Estimates, from a fitted model

# ML-estimated average volume per atom [Å³]
ScTeCl, 28
Li2RbGdF6, 13.2
Lu3Mn3Al2Si, 18.7
Ba2TlSbS5, 29
CsMnC3O3, 17.0
Rb2Si2Pd, 31
Rb2Fe2B2O7, 15.0
CsScS2, 26